* MgTe(10-10) [P6₃mc] covered by ScN(100) [Fm-3m]: ML-r2SCAN+rVV10 with HSE06 band edges valence offset (film less substrate) 0.26 eV